Compound & Symmetry & Case & Method & Remark & Result \\
\hline
Si$_{0.47}$Al$_{0.3}$Sr$_{0.23}$O$_{0.84}$N$_{0.52}$ glass & - & - & an ML model of a learned potential & - & density 3.26 g/cm³ \\
La$_{0.77}$Hf$_{0.23}$O$_{0.82}$N$_{0.53}$ glass & - & - & ML-r²SCAN with HSE06's shift & a learned potential made the glass; this method failed a lab check & predicted Tauc gap 3.00 eV \\
AlNdGe$_{2}$O$_{7}$ & P2$_{1}$/c & Co on the Ge site (Co$_{\mathrm{Ge}}$) & an ML model of the study of a defect (r²SCAN, against HSE06's band edges) & further charges may be stable & defect's formation energy in mid-gap, under the growth that favours it 1.32 eV \\
HfSiO4 & Cmmm & (010) surface & an ML model of the study of adsorption in HSE06 (starting from r²SCAN's structures) & - & adsorption energy of S by HSE06 1.23 eV \\